Surrogate-model predictions

formula  symmetry  system  theory  remark  result
α-Al2O3  R-3c  Ca_Al-Fe_Al pair  ML-HSE06  -  pair binding energy (Ca_Al(0) + Fe_Al(+1) → Ca_Al–Fe_Al(+1)) 0.87 eV
4H-SiC  P63mc  complex of Sc replacing a Si atom and Zn at a Si site  ML-HSE06  -  binding energy (positive if they attract) (Sc_Si(-1) + Zn_Si(-2) → Sc_Si–Zn_Si(-3)) -0.9 eV
GeO2  -  C on interstitial sites in the 0 charge state, rutile  estimated r2SCAN  -  migration barrier 1.62 eV
Hf0.5Zr0.5O2 in hafnia's polar orthorhombic form, with Hf and Zr in alternate (001) planes  -  Mg_Hf-Si_Zr pair  surrogate HSE06  -  binding energy (positive if they attract) (Mg_Hf(-2) + Si_Zr(-2) → Mg_Hf–Si_Zr(-4)) -0.2 eV
monoclinic ZrO2  P21/c  Nb_Zr-Re_Zr pair  ML-estimated HSE06  shallow levels aren't counted  +1/0 level, VBM-referenced 3.76 eV
α-quartz SiO2  -  interstitial Cu next to interstitial Na  ML-estimated HSE06  shallow levels aren't counted  transition level above valence band (+2/0) 4.46 eV
wurtzite AlN  P63mc  Mn at an Al site beside substitutional In on the Al sublattice  estimated HSE06  -  binding energy for E_F pinned at the valence band's top 0.02 eV
β-Ga2O3  -  Fe on Ga's site next to Sr on Ga's site  ML-HSE06  shallow levels aren't counted  ε(0/-1) above the valence band maximum 1.33 eV
diamond cubic Si  Fd-3m  complex of interstitial Na and the Pd-on-Si substitution at nearest-neighbour separation  estimated HSE06  -  binding energy evaluated at mid-gap 0.29 eV
HfO2  Pca21  Mn_Hf bound to a nearest-neighbour Hf vacancy carrying total charge -1, polar orthorhombic  surrogate HSE06  -  migration barrier 2.82 eV
bixbyite In2O3  -  P_In-Ti_In complex  ML-HSE06  -  pair binding energy for a Fermi level at mid-gap -0.13 eV
cubic BN  -  substitutional Zr on the B sublattice paired with a Be atom at an interstitial site  ML-predicted HSE06  -  binding energy (Fermi level at the valence band's top) -0.76 eV